Machine-learning estimates, not calculations

When Fm-3m Au(100) on Fd-3m ScNi2(100) is calculated with ML-r2SCAN+rVV10, the separation work is 3.71 J/m2.

When K(110)/Ti₂AlC(0001) is calculated with ML-r2SCAN+rVV10, the separation work is 0.87 J/m2.

We ran ML-r2SCAN+rVV10 on hexagonal MoTe₂(0001)/RbHoS₂(0001) and found that its separation work is 0.21 J/m2.

We ran ML-r2SCAN+rVV10 on InBr(110)/SrF₂(110) and found that its separation work is 0.4 J/m2.

When Ni₃S₂(011̄2)/BiTi₈O₇(010) is calculated with ML-r2SCAN+rVV10, the separation work is 2 J/m2.

When MgO(100)/AgCoO₂(0001) is calculated with ML-r2SCAN+rVV10, the separation work is 0.8 J/m2.

We ran ML-r2SCAN+rVV10 on ferroelectric orthorhombic ZrO₂(100)/RbI(110) and found that its separation work is 0.43 J/m2.

When CuAl₂(110)/NbFeSb(110) is calculated with ML-r2SCAN+rVV10 (remark: this method failed a lab check: work of separation), the separation work is 2.67 J/m2.

When Zr₂Ni(110)/ZrB₁₂(111) is calculated with ML-r2SCAN+rVV10, the separation work is 6.9 J/m2.

We ran ML-r2SCAN+rVV10 on ZrTe(101̄0)/MoC(101̄0) and found that its separation work is 0.65 J/m2.

When P-4m2 InGaSb2(100) [zincblende (110)] on R-3m KErTe2(10-14) is calculated with ML-r2SCAN+rVV10, the separation work is 0.48 J/m2.

We ran ML-r2SCAN+rVV10 on LaMg₂(110)/Be(101̄1) and found that its separation work is 2.19 J/m2.

We ran ML-r2SCAN+rVV10 on ScB₁₂(110)/NiSi₃P₄(102) (remark: this method failed a lab check: work of separation) and found that its separation work is 3.06 J/m2.

We ran ML-r2SCAN+rVV10 on La(111) on NbN(110) (remark: this method has passed no lab check, and failed one on pairs that react) and found that its ideal work of separation (W_sep) is 3.31 J/m2.

When Mo₃Te₄(101̄1)/HfO₂(001) (Pbca) is calculated with ML-r2SCAN+rVV10 (remark: this method failed a lab check: work of separation), the separation work is 0.74 J/m2.

We ran ML-r2SCAN+rVV10 on Zn(0001) on B-terminated YB₂(0001) (remark: this method has passed no lab check, and failed one on pairs that react) and found that its ideal work of separation (W_sep) is 2.75 J/m2.